Machine-learning estimates, not calculations

Task: estimate the ML-predicted HSE06 result for As substituting for Hf paired with an interstitial Cu atom at nearest-neighbour distance in monoclinic HfO2 (remark: shallow levels aren't counted).
Answer: transition level for +2/0 relative to the VBM 2.93 eV